A fitted model's guesses for materials that may not exist (not calculations).

When a (1 1 0) slab of Ba₂F₈Ru (#12) (from the bulk band edges) is calculated with ML-DFT (r2SCAN), the ionization energy is 5.30 eV. When a (1 0 0) slab of Cl₄GaLi (#14) (from the bulk band edges) is calculated with ML-hybrid DFT (HSE06), the ionization energy is 8.95 eV. We ran ML-r²SCAN+U on a (1 0 2) slab of Zn₂Mn(PO₄)₂·4H₂O (#14) (from the bulk band edges) and found that its ionization energy is 6.14 eV. When a (0 1 0) slab of Mg₂O₄Ti (#62) (from the bulk band edges) is calculated with ML-DFT (r2SCAN), the ionization energy is 7.27 eV. We ran ML-hybrid DFT (HSE06) on the (10-1) surface of Ca4SnAs4 (P21) (from the bulk band edges) and found that its ionization energy is 3.72 eV. We ran ML-DFT (r2SCAN) on a (1 0 0) slab of Li₂Se₂SiTe₂Zn (#7) (from the bulk band edges) and found that its ionization energy is 5.54 eV. When a (1 0 -3) slab of F₆OSiTi (#14) (from the bulk band edges) is calculated with ML-hybrid DFT (HSE06), the ionization energy is 11.57 eV. We ran ML-hybrid DFT (HSE06) on a (0 1 0) slab of HoNbO₄ (#15) (from the bulk band edges) (remark: 4f levels left out) and found that its ionization energy is 8.52 eV. We ran ML-hybrid DFT (HSE06) on a (1 0 1) slab of Cr₃Cu₂S₈Ta (#53) (from the bulk band edges) and found that its ionization energy is 5.49 eV. We ran ML-hybrid DFT (HSE06) on a (1 1 0) slab of Co₂CsNa₇O₆ (#12) (from the bulk band edges) and found that its ionization energy is 2.84 eV. We ran ML-hybrid DFT (HSE06) on a (3 0 1) slab of AlSbSe₃ (#62) (from the bulk band edges) and found that its ionization energy is 5.92 eV. When a (0001) slab of CaO₆PtTe (#149) (from the bulk band edges) is calculated with ML-hybrid DFT (HSE06), the ionization energy is 5.59 eV.